Q: What does ML-r2SCAN+rVV10 give for Hf6V5PtS33 (space group P-1)?
A: The enthalpy of formation is -1.07 eV/atom.

Task: estimate the ML-r2SCAN+rVV10 result for bilayer RhTeCl (remark: this method failed a lab check).
Answer: work of separation W_sep 0.290 J/m²

Q: What does ML-r2SCAN+rVV10 give for amorphous C35H9Hf56 (density 2.696 g/cm³) (remark: a learned potential made the glass)?
A: The modulus of elasticity in tension is 211 GPa.

Q: What does ML-HSE06+SOC give for the junction between Zn0.4375Cd0.5625S and InAs, coherently strained to (001)-oriented Al0.125Ga0.875P (remark: this method failed a lab check)?
A: The conduction band offset ΔEc (positive if lower in Zn0.4375Cd0.5625S) is -0.49 eV.

Task: estimate the ML-r2SCAN+rVV10 with HSE06 band edges result for the BeAl2O4(101)–In(101) interface.
Answer: φBn 4.21 eV

Q: What does ML-r2SCAN+rVV10 with HSE06 band edges give for a film of Sc2O3(110) on NdOBr(001) (remark: 4f levels left out)?
A: The valence band offset ΔEv (positive if lower in NdOBr) is 1.19 eV.

Task: estimate the ML-r2SCAN result for Hf3Zr3Cr4 (space group Amm2).
Answer: enthalpy of formation 0.11 eV/atom

Task: estimate the ML-r2SCAN+rVV10 result for monolayer ZrS2 on Ta2Se.
Answer: ideal work of separation (unrelaxed) 0.43 J/m²

Task: estimate the ML-r2SCAN result for Ba4MgIn2Ag4 (space group Cmcm).
Answer: K0 28.9 GPa

Task: estimate the ML-r2SCAN result for HfPbS3 (space group Pnma).
Answer: r2SCAN high-frequency relative permittivity 7.94

Q: What does ML-r2SCAN on a learned potential's paths give for La migration by the vacancy mechanism in La (space group P6/mmm) (path: the easiest)?
A: The Em is 0.31 eV.

Q: What does ML-r2SCAN give for the (10-14) surface of CaNiO2 (space group R-3m)?
A: The valence band maximum below the vacuum level is 3.95 eV.